In0.5Ga0.5As/Si0.6875Ge0.3125 on InP(001) | ML-HSE06 + spin-orbit coupling (remark: this method failed a lab check) | VBM of In<sub>0.5</sub>Ga<sub>0.5</sub>As relative to Si<sub>0.6875</sub>Ge<sub>0.3125</sub>: -0.21 eV